Machine-learning estimates, not calculations

Crystal & Space group & Case & Theory & Remark & Result \\
\hline
Si$_{2}$N$_{2}$O & Cmc2$_{1}$ & hafnium–vacancy complex (Hf$_\text{Si}$–V$_\text{O}$) & surrogate DFT-HSE06 & - & binding energy (positive if they attract) (Hf_Si(-1) + v_O(-1) → Hf_Si–v_O(-2)) 1.73 eV \\
fluorite CaF$_{2}$ & - & indium–tin complex (In$_\text{Ca}$–Sn$_\text{Ca}$) & ML-predicted DFT-HSE06 & shallow levels aren't counted & transition level above valence band (+1/-1) 7.52 eV \\
molybdenite (MoS$_{2}$) & P6$_{3}$/mmc & niobium–silicon complex (Nb$_\text{Mo}$–Si$_\text{S}$) & ML-DFT-HSE06 & - & binding energy (positive if they attract) (Nb_Mo(-1) + Si_S(0) → Nb_Mo–Si_S(-1)) -0.11 eV \\
cubic Y$_{2}$O$_{3}$ & Ia-3 & germanium–zinc complex (Ge$_\text{Y}$–Zn$_\text{Y}$) & ML-estimated DFT-HSE06 & - & binding energy (positive if they attract) (Ge_Y(-2) + Zn_Y(-1) → Ge_Y–Zn_Y(-3)) -0.02 eV \\
GaSb & - & tungsten diffusing interstitially, net charge 0 & surrogate DFT-HSE06 & - & migration barrier 1.12 eV \\
3C-SiC & F-43m & fluorine–phosphorus complex (F$_\text{Si}$–P$_\text{Si}$) & ML-estimated DFT-HSE06 & - & binding energy (positive if they attract) (F_Si(-1) + P_Si(+1) → F_Si–P_Si(0)) 1.23 eV \\
bixbyite In$_{2}$O$_{3}$ & - & beryllium–fluorine complex (Be$_\text{In}$–F$_\text{i}$) & estimated DFT-HSE06 & shallow levels aren't counted & transition level above valence band (0/-1) 1.37 eV \\
alpha-quartz SiO$_{2}$ & P3$_{2}$21 & arsenic–copper complex (As$_\text{Si}$–Cu$_\text{i}$) & ML-DFT-HSE06 & - & binding energy (positive if they attract) (As_Si(+1) + Cu_i(+1) → As_Si–Cu_i(+2)) -1.22 eV \\
MgO & - & indium–beryllium complex (In$_\text{Mg}$–Be$_\text{i}$) & ML-predicted DFT-HSE06 & - & binding energy (positive if they attract) (Fermi level at mid-gap) -0.99 eV \\
Al$_{2}$O$_{3}$ & R-3c & nitrogen diffusing interstitially, corundum, singly positive & ML-DFT-r2SCAN & - & migration barrier 2.49 eV \\
h-boron nitride & - & Cu at the B position next to Cu at the B position & ML-DFT-HSE06 & shallow levels aren't counted & transition level below conduction band (-3/-4) 1.2 eV \\
TaC & Fm-3m & F migration by the interstitial mechanism, rock-salt & ML-DFT-r2SCAN & - & migration barrier 1.23 eV \\
GaP & - & indium–sodium complex (In$_\text{Ga}$–Na$_\text{Ga}$) & estimated DFT-HSE06 & shallow levels aren't counted & transition level above valence band (-1/-2) 0.59 eV \\
ferroelectric orthorhombic HfO$_{2}$ & - & vacancy–sodium complex (V$_\text{Hf}$–Na$_\text{i}$) & surrogate DFT-HSE06 & shallow levels aren't counted & transition level above valence band (-1/-3) 1.74 eV \\
diamond cubic Si & Fd-3m & interstitial Cu next to interstitial Na & estimated DFT-HSE06 & - & binding energy (positive if they attract) (Cu_i(0) + Na_i(+1) + e⁻ → Cu_i–Na_i(0)) 0.37 eV \\
tetragonal SrTiO3 & I4/mcm & C on Sr's site next to Cd on Ti's site & ML-predicted DFT-HSE06 & - & binding energy (positive if they attract) (Fermi level at mid-gap) 0.76 eV \\
rhombohedral LaAlO$_{3}$ & - & tungsten–vacancy complex (W$_\text{Al}$–V$_\text{O}$) & estimated DFT-HSE06 & - & binding energy (positive if they attract) (W_Al(+1) + v_O(+2) → W_Al–v_O(+3)) 0.37 eV \\
ZnO & - & carbon–gallium complex (C$_\text{O}$–Ga$_\text{Zn}$) & surrogate DFT-HSE06 & - & binding energy (positive if they attract) (between neutral defects) 1.5 eV \\
BeO & P6$_{3}$mc & vacancy-assisted diffusion of substitutional sulfur on oxygen sites, wurtzite, net charge 0 & surrogate DFT-HSE06 & - & migration barrier 5.22 eV \\
wurtzite AlN & P63mc & Te on N's site next to Zn on Al's site & estimated DFT-HSE06 & shallow levels aren't counted & transition level below conduction band (+1/0) 4.14 eV \\
hexagonal La$_{2}$O$_{3}$ & - & carbon–indium complex (C$_\text{La}$–In$_\text{La}$) & ML-estimated DFT-HSE06 & - & binding energy (positive if they attract) (C_La(-5) + In_La(-2) → C_La–In_La(-7)) -0.29 eV \\
LiTaO$_{3}$ & R3c & gallium diffusing interstitially, rhombohedral, singly positive & surrogate DFT-r2SCAN & - & migration barrier 1.21 eV \\
TiSi$_{2}$ & Fddd & vacancy-assisted diffusion of substitutional zirconium on silicon sites, C54 & surrogate DFT-r2SCAN & - & migration barrier 1.56 eV \\
anatase TiO$_{2}$ & - & fluorine–tungsten complex (F$_\text{O}$–W$_\text{Ti}$) & ML-DFT-HSE06 & - & binding energy (positive if they attract) (F_O(+1) + W_Ti(+1) → F_O–W_Ti(+2)) -0.18 eV \\
GaAs & - & boron–nickel complex (B$_\text{Ga}$–Ni$_\text{Ga}$) & ML-estimated DFT-HSE06 & - & binding energy (positive if they attract) (B_Ga(0) + Ni_Ga(-1) → B_Ga–Ni_Ga(-1)) -0.02 eV \\
zircon-type ZrSiO$_{4}$ & - & calcium–scandium complex (Ca$_\text{Zr}$–Sc$_\text{Si}$) & surrogate DFT-HSE06 & - & binding energy (positive if they attract) (Ca_Zr(0) + Sc_Si(0) → Ca_Zr–Sc_Si(0)) 0.76 eV \\
GeO2 & P42/mnm & B migration by the interstitial mechanism, rutile, charge +1 & ML-predicted DFT-r2SCAN & - & migration barrier 1.6 eV \\
SnO2 & P42/mnm & S migration by the interstitial mechanism, rutile, charge -2 & estimated DFT-r2SCAN & - & migration barrier 0.41 eV \\
Ga$_{2}$O$_{3}$ & C2/m & gold diffusing interstitially, β-phase, singly negative & surrogate DFT-HSE06 & - & migration barrier 0.84 eV \\
cubic diamond (C) & - & scandium–cobalt complex (Sc$_\text{C}$–Co$_\text{i}$) & estimated DFT-HSE06 & - & binding energy (positive if they attract) (Fermi level at mid-gap) 2.14 eV \\
wurtzite GaN & P63mc & La on Ga's site next to Y on Ga's site & estimated DFT-HSE06 & - & binding energy (positive if they attract) (between neutral defects) -0.05 eV \\
Mo & - & vacancy-assisted diffusion of substitutional potassium on molybdenum sites & ML-predicted DFT-r2SCAN & - & migration barrier 1.84 eV \\